Machine-learning estimates, not calculations

Crystal, Symmetry, System, Functional, Remark, Result
2H-tungsten diselenide, -, nearest-neighbor Al_W–Re_W pair, surrogate HSE, shallow levels aren't counted, transition level above valence band (0/-1) 0.14 eV
polar orthorhombic hafnium oxide, Pca2_1, nearest-neighbor In_Hf–Na_i pair, estimated HSE, shallow levels aren't counted, transition level above valence band (0/-2) 5.7 eV
4H-silicon carbide, -, nearest-neighbor F_C–Mg_Si pair, ML-estimated HSE, -, binding energy (positive if they attract) (between neutral defects) 5.74 eV
AlAs, F-43m, "P migration by the interstitial mechanism, zinc-blende, charge +1", surrogate r²SCAN, -, migration barrier 0.81 eV
bixbyite In2O3, Ia-3, Cl on O's site next to N on O's site, ML-predicted HSE, -, binding energy (positive if they attract) (between neutral defects) 1.27 eV
hexagonal lanthanum oxide, P-3m1, "interstitial Pd (Pd_i) diffusion, neutral charge state", estimated r²SCAN, -, migration barrier 0.74 eV
anatase titanium dioxide, I4_1/amd, "interstitial As (As_i) diffusion, 1+ charge state", surrogate HSE, -, migration barrier 1.02 eV
corundum alumina, R-3c, "O-vacancy-assisted migration of O-site As, 3+ charge state", surrogate HSE, -, migration barrier 2.69 eV
gallium nitride, -, nearest-neighbor Mn_Ga–Mn_Ga pair, ML-estimated HSE, -, binding energy (positive if they attract) (Mn_Ga(+1) + Mn_Ga(+1) → Mn_Ga–Mn_Ga(+2)) 0.15 eV
rutile germanium dioxide, P4_2/mnm, nearest-neighbor Ga_Ge–Li_i pair, surrogate HSE, -, binding energy (positive if they attract) (Ga_Ge(-1) + Li_i(+1) → Ga_Ge–Li_i(0)) 0.53 eV
germanium, -, nearest-neighbor C_i–O_i pair, ML-predicted HSE, -, binding energy (positive if they attract) (C_i(+1) + O_i(0) → C_i–O_i(+1)) 1.19 eV
HZO, Pc, "nearest-neighbor S_O–Sc_Hf pair, ordered arrangement of the alloy atoms", surrogate HSE, -, binding energy (positive if they attract) (S_O(+2) + Sc_Hf(-1) → S_O–Sc_Hf(+1)) 0.8 eV